Compound  Space group  Method  Remark  Result
Mn4Ni2P3  Amm2  ML-r²SCAN  -  energy of formation -0.58 eV per atom
La2O3-SiO2-Al2O3-Sc2O3 glass (33.3 mol% SiO2, 10 mol% Al2O3 and 6.7 mol% Sc2O3, balance La2O3)  -  ML-r²SCAN  a learned potential made the glass  predicted gap with tail states 4.24 eV
Ba2Ca6Pd  Fm-3m  ML-r²SCAN  -  shear modulus 8.3 GPa
Al0.93La0.07O1.5 glass  -  ML-r²SCAN  a learned potential made the glass  static dielectric constant 9.8
CaPb3/SiGe (100)  -  ML-r²SCAN with HSE06 band edges  this method failed a lab check  electron barrier 0.46 eV
Rb5As5Cl12F18  R-3  ML-r²SCAN  -  static permittivity 5.01
ZrCrSiNi3O9  Pbam  ML-r²SCAN+U  -  bulk modulus 191 GPa
InHf2  I4/mmm  ML-r²SCAN  -  plasma frequency 4.19 eV